Estimates, from a fitted model

The ML-estimated dielectric constant of Ca2MnGe2O7 is 8.1.